Values estimated by a neural network for real and hypothetical materials (not first-principles results):

ML-r²SCAN predicts that ordered ScS0.5Se0.5 [#166] has a mean interband ε2 from 800 to 2500 nm of 19.7.

ML-r²SCAN+rVV10 predicts that Ca4YSe5 [I4/mmm] has a mean interband ε2 from 800 to 2500 nm of 2.8.

ML-r²SCAN gives Ni2EuSb2 [#139] a mean interband ε2 from 800 to 2500 nm of 27.6.

ML-r²SCAN predicts that PtCo4Zr [#216] has a mean interband ε2 from 800 to 2500 nm of 57.1.

ML-r²SCAN predicts that ordered YMg1.5Zn0.5Sn2 [#115] has a mean interband ε2 from 800 to 2500 nm of 30.7.

ML-r²SCAN predicts that Li4Zn5Sr2 [#69] has a mean interband ε2 from 800 to 2500 nm of 36.8.

ML-r²SCAN+rVV10 predicts that Au4Ni10GaTa [#35] has a mean interband ε2 from 800 to 2500 nm of 57.7.

ML-r²SCAN gives La15Mg17Zn12Pd4Au9 [C2/m] a mean interband ε2 from 800 to 2500 nm of 45.9.

ML-r²SCAN gives In2Pd3Y [#62] a mean interband ε2 from 800 to 2500 nm of 39.4.

ML-r²SCAN gives Cu16Ni47Ca [#139] a mean interband ε2 from 800 to 2500 nm of 47.5.

ML-r²SCAN gives CaMg4Ir [Cmcm] a mean interband ε2 from 800 to 2500 nm of 45.2.

ML-r²SCAN predicts that IrCuIn8Al2Mg5Ca2 [#160] has a mean interband ε2 from 800 to 2500 nm of 49.7.

ML-r²SCAN gives Mn3Sc2Mg [#123] a mean interband ε2 from 800 to 2500 nm of 30.3.

ML-r²SCAN predicts that NiPd2Sb2 [P-6m2] has a mean interband ε2 from 800 to 2500 nm of 38.9.

ML-r²SCAN predicts that Au5Co2Zn4La10 [#12] has a mean interband ε2 from 800 to 2500 nm of 46.4.

ML-r²SCAN gives Ca2B3 [#63] a mean interband ε2 from 800 to 2500 nm of 13.4.

ML-r²SCAN gives AlSnMg4C2 [#187] a mean interband ε2 from 800 to 2500 nm of 19.3.

ML-r²SCAN+rVV10 gives IrTi2Se6 [#12] a mean interband ε2 from 800 to 2500 nm of 8.4.

ML-r²SCAN gives Ba4Sb3Si5 [#187] a mean interband ε2 from 800 to 2500 nm of 16.5.

ML-r²SCAN+rVV10 gives ScCa4O5 [#139] a mean interband ε2 from 800 to 2500 nm of 3.3.

ML-r²SCAN gives BaAuAl6 [P4/mmm] a mean interband ε2 from 800 to 2500 nm of 31.4.

ML-r²SCAN predicts that InZn16Y2 [#160] has a mean interband ε2 from 800 to 2500 nm of 45.0.

ML-r²SCAN predicts that VTi2ClN [#99] has a mean interband ε2 from 800 to 2500 nm of 26.2.

ML-r²SCAN predicts that Ru5Zr2GeB2 [#12] has a mean interband ε2 from 800 to 2500 nm of 22.4.

ML-r²SCAN+U gives MnSmSe3O [#160] a mean interband ε2 from 800 to 2500 nm of 8.2.

ML-r²SCAN predicts that RhAg3Ca2 [#166] has a mean interband ε2 from 800 to 2500 nm of 35.1.

ML-r²SCAN gives CaCuGa2 [Cmcm] a mean interband ε2 from 800 to 2500 nm of 29.7.

ML-r²SCAN gives Hf4MnCu6Ge7 [Cmcm] a mean interband ε2 from 800 to 2500 nm of 34.7.

ML-r²SCAN predicts that Sm2Pd5Cu5 [Cmmm] has a mean interband ε2 from 800 to 2500 nm of 39.3.

ML-r²SCAN predicts that GaCuRhPd [#216] has a mean interband ε2 from 800 to 2500 nm of 24.8.

ML-r²SCAN gives Zn4Ag3MgCa2 [#115] a mean interband ε2 from 800 to 2500 nm of 37.9.

ML-r²SCAN predicts that AlPtTi [#194] has a mean interband ε2 from 800 to 2500 nm of 40.4.